{"formula": "non-crystalline Ge₅₇Te₁₁Se₃₂ (at.%)", "xc": "ML-r2SCAN+rVV10", "remark": "a learned potential made the glass", "formation energy [eV/atom]": 0.0}
{"formula": "monoclinic Ba₃Ni₄Al₇", "sg": "C2/m, monoclinic", "xc": "ML-DFT-r2SCAN", "estimated band gap [eV]": 0.0}